# Learned estimates of DFT results for real and hypothetical materials

| formula | functional | remark | static dielectric constant ε_0 |
|---|---|---|---|
| amorphous In75Sn14Au11 oxide | ML-r2SCAN meta-GGA | a learned potential made the glass | 16.3 |